YAu3Al4 [#123]
functional: ML-DFT-r2SCAN
stiffness matrix element C12: 82 GPa

Mg2Ti5ReN8 [#71]
functional: ML-DFT-r2SCAN
density of states at the Fermi level: 0.342 per eV per atom

YRh4ZnIn2 [#123]
functional: ML-DFT-r2SCAN
resistivity–mean free path product (ρλ): 26.9 ×10⁻¹⁶ Ω m²

MgSc4Co2In4 [#10]
functional: ML-DFT-r2SCAN
B/G: 1.69

Rh4PdZn5 [#123]
functional: ML-DFT-r2SCAN
remark: probably metallic, and in good metals electrons carry most of the heat
κph,min: 1.06 W/(m K)

Mn2GeS4 [Fddd]
functional: ML-r²SCAN+rVV10
F_vib(100 K): 35.5 meV per atom

RbRe3O6F10 [#2]
functional: ML-r²SCAN shifted to the HSE06 gap
index of refraction n for 589 nm light: 1.80

Mo2N(001) on top of TbHg(100)
functional: ML-r²SCAN+rVV10
contact potential across the interface: 0.38 eV